The numbers that follow are not calculations or measurements: all are machine-learned estimates of what the specified method would give. Some random noise has been added.

The predicted work of separation (relaxed separated slabs minus the joined interface, per unit area, with the impurity on its preferred side) for a layer of K(110) on a substrate of molybdenum disilicide-type WSi2(001) with a sheet density of 1.2e15 N atoms per cm² sandwiched between them (remark: this method has passed no lab check, and failed one on pairs that react), using ML-r2SCAN+rVV10, is 1.55 J/m2.
Question: For Mg(0001) deposited over a sheet density of 3.8e14 N atoms per cm² on LiF(110) (rock salt structure) (remark: not checked against measurements), what is the relaxed work of separation (impurity left on the energetically preferred surface) in ML-r2SCAN? Answer: 1.0 J/m2.
Based on ML-r2SCAN, the relaxed adhesion energy (work per area to split the interface, minimized over which surface keeps the impurity) for the RuAl(110)/CaF2(110) (fluorite structure) interface with 0.25 ML of S (remark: not checked against measurements) is estimated at 0.2 J/m2.
ML-r2SCAN separation energy per unit area (after relaxation, impurity kept on the side that minimizes the energy) for Ni(001) in contact with RuO2(110) (rutile structure) across an interface containing 11.5 F atoms per square nanometre (remark: not checked against measurements): 0.5 J/m2.
With exchange and correlation described by ML-r2SCAN, the relaxed work of adhesion for an interface holding 11.1 B atoms per square nanometre between Sb(0001) and NiSi(011) (MnP structure) (remark: not checked against measurements) is 0.3 J/m².
